{"formula": "BBa3O6Rh", "sg": "R-3c, No. 167", "case": "at 300 K", "xc": "ML-DFT-r2SCAN", "heat-carrier mean free path (median) [nm]": 30.9}